Estimates, from a fitted model

# ML-estimated a lattice parameter [Å]; ML-estimated nanoindentation hardness [GPa]; ML-estimated mean atomic volume [Å³ per atom]
Si2B4S3O7 (I4_1/amd, No. 141) 8.28, 8.2, 16.15
Ta5As4Au4 (I4/m, No. 87) 6.78, 5.1, 17.17
CdHg(OCN)4 (I-4, No. 82) 11.07, 2.09, 14.80
PrBiPd (F-43m) 6.76, 3.24, 25.8
GeNiRhTi (F-43m, No. 216) 6.064, 5.8, 13.42
AgH6C2N3 (P4_2/m, No. 84) 8.32, 1.29, 9.96
SmCu3Si3 (I4/mmm) 4.136, 6.5, 15.43
Cs3Bi0.3Sb1.7Br9 (P-3m1, No. 164) 8.32, 0.56, 38.2
RbSnICl2 (Pm-3m, No. 221) 5.382, 0.53, 36.7
FeGeMg (P4/nmm, No. 129) 4.031, 4.59, 15.78
Cu8Tm4H2O (I4/mmm, No. 139) 6.85, 5.1, 14.08
MgSi6Ba8O21 (R-3c, No. 167) 9.68, 5.7, 15.58
GdMnCuO (P4/nmm, No. 129) 4.828, 5.5, 15.03
Ba3Be4Ge13 (Pm-3n) 7.13, 5.2, 21.1
NdLiMgAs2 (P-3m1, No. 164) 4.447, 4.67, 22.4
Mg(ZnP)2 (P-3m1) 3.968, 3.59, 17.80
GdSi2Os2 (I4/mmm) 4.081, 8.1, 16.74
Sr4Ga3MoO12 (Pm-3m, No. 221) 4.216, 9.1, 11.99
YNi0.21Pt0.79Bi (F-43m, No. 216) 6.91, 4.30, 24.0
Cu4Ag6S5 (P-62c, No. 190) 7.28, 0.459, 18.15
Bi0.46Sb0.54 (R-3m, No. 166) 4.454, 0.357, 32.9
DyMo6Sn6 (P6/mmm) 6.43, 5.1, 19.44
Mn0.06Ba0.94Nd2ZnO5 (P-4b2, No. 117) 7.23, 7.1, 14.61
LaFe2Ni2O (I4/mmm, No. 139) 4.806, 5.9, 14.52
Sb3S4 (I-43d, No. 220) 7.55, 0.82, 24.8
Cs2SnBr0.42Cl5.58 (Fm-3m, No. 225) 10.71, 0.72, 31.3
TiZn1.39Ga1.61 (Pm-3m, No. 221) 3.817, 3.61, 15.41
Rb2EuTe2O6 (R-3m, No. 166) 6.095, 3.32, 19.00
K4Se4Sn (P-43n, No. 218) 10.34, 0.75, 34.3
TlV (P6_3/mmc, No. 194) 4.580, 2.38, 18.72
TbNi4P2 (P4_2/mnm, No. 136) 7.45, 8.6, 13.08
Fe0.52Sb0.48O2 (P4_2/mnm, No. 136) 4.815, 10.4, 10.89